Estimated by a model fitted to DFT

rutile SnO2 [P42/mnm], complex of As at an O site and a Li atom occupying a Sn site
functional: ML-HSE06
remark: shallow levels aren't counted
E(-1/-2) − E_VBM: 2.67 eV

baddeleyite (ZrO2), single Re atom replacing Zr immediately neighbouring Ta at a site normally held by Zr
functional: estimated HSE06
remark: shallow levels aren't counted
location of ε(+3/+2) above the valence band edge: 2.61 eV